Output of a DFT surrogate for materials that may not exist (not first-principles results):

ML-r²SCAN+rVV10 run on C4H8NiO6 in P-1 finished: hole effective mass = 9.0 m0
ML-r²SCAN+rVV10 run on MgMnCl6 in C2 finished: hole effective mass = 2.94 m0
ML-r²SCAN+rVV10 run on Na3InSe3 in C2/m finished: hole effective mass = 1.63 m0
ML-r²SCAN+rVV10 run on Be2SrAl2As4 in C2/m finished: hole effective mass = 0.42 m0
ML-r²SCAN+rVV10 run on La3BiS6 in Cmc21 finished: hole effective mass = 1.97 m0
ML-r²SCAN+rVV10 run on BeZn7Se8O32 in I-4 finished: hole effective mass = 9.5 m0
ML-r2SCAN run on ScGaO3 in R-3 finished: hole effective mass = 2.70 m0
ML-r²SCAN+rVV10 run on Rb6HCl5 in C2/m finished: hole effective mass = 22.8 m0
ML-r²SCAN+rVV10 run on NaBeI2Br in I-4 finished: hole effective mass = 2.49 m0
ML-r²SCAN+rVV10 run on C16H15N3O2 in Cc finished: hole effective mass = 10.4 m0
ML-r²SCAN+rVV10 run on Rb2CaZrSe4 in P2/m finished: hole effective mass = 0.65 m0
ML-r²SCAN+rVV10 run on Pa4TiSn6Cl16O10 in Pc finished: hole effective mass = 4.7 m0
ML-r²SCAN+rVV10 run on Rb4TlBr5 in I4/m finished: hole effective mass = 1.30 m0
ML-r²SCAN+rVV10 run on C5H7Y3O2S in P21/c finished: hole effective mass = 2.28 m0
ML-r2SCAN run on MgF3 in P42/mcm finished: hole effective mass = 4.8 m0
ML-r2SCAN run on CaAgAs4Rh3S6 in Cm finished: hole effective mass = 0.73 m0
ML-r2SCAN run on LiCaLuMgS4 in P2/m finished: hole effective mass = 1.00 m0
ML-r²SCAN+rVV10 run on ordered Ba0.5Sr1.5Ca2Bi2O in P-1 finished: hole effective mass = 0.312 m0
ML-r²SCAN+U run on CuGaCrO4 in Imma finished: hole effective mass = 3.05 m0
ML-r²SCAN+U run on ordered Hf0.5Zr0.5GeO4 in I-4m2 finished: hole effective mass = 2.84 m0
ML-r2SCAN run on Cs2SnAs2O6 in C2/m finished: hole effective mass = 2.75 m0
ML-r²SCAN+rVV10 run on Rb4CdCl6 in R-3c finished: hole effective mass = 12.3 m0
ML-r2SCAN run on Sc3SbO7 in Cmcm finished: hole effective mass = 1.47 m0
ML-r2SCAN run on Ce3PuCu2PbO11 in P422 finished: hole effective mass = 5.0 m0
ML-r²SCAN+U run on Cr2Ni3Ge4PdO16 in P-1 finished: hole effective mass = 8.8 m0
ML-r2SCAN run on Gd2BiI11 in Ibam finished: hole effective mass = 1.91 m0
ML-r²SCAN+rVV10 run on Ca6S3Br2Cl4 in Imm2 finished: hole effective mass = 1.63 m0
ML-r²SCAN+rVV10 run on S5H6O3 in P21/c finished: hole effective mass = 5.0 m0
ML-r2SCAN run on Cu5Mg4Te3O18 in C2/c finished: hole effective mass = 12.6 m0
ML-r²SCAN+rVV10 run on HfSnO4 in P21212 finished: hole effective mass = 3.7 m0
ML-r2SCAN run on AlZn5InCo4O14 in P21/c finished: hole effective mass = 4.9 m0
ML-r²SCAN+rVV10 run on C10H10Br2Cu2S2 in P-1 finished: hole effective mass = 8.7 m0